ML estimates (not calculations)

ML-r2SCAN meta-GGA run on Pt4TaZr in No. 12 finished: predicted band gap = 0.00 eV
ML-r2SCAN meta-GGA run on Sn2AuMg2 in No. 65 finished: predicted band gap = 0.00 eV